Properties predicted by machine learning for materials that may not exist (not simulated directly).

Compound & Functional & Remark & Modulus of elasticity [GPa] \\
\hline
amorphous Al65Sn25Y10 oxide & ML-r²SCAN+rVV10 & a learned potential made the glass & 147 \\